A fitted model's guesses for possibly hypothetical materials

ML-r²SCAN run on amorphous SiO2/HfO2 with an oxide layer of 75% La and 25% Tb (remark: a learned potential made the glass; this method failed a lab check; the HfO2 is largely crystalline) finished: threshold shift = -0.594 V